## Zr4In3AgGe2Pt2 in R-3m
ML-r2SCAN results
Poisson's ratio ν: 0.309

## VRuRhIn in Pmmm, orthorhombic
ML-r2SCAN results
Poisson's ratio ν: 0.323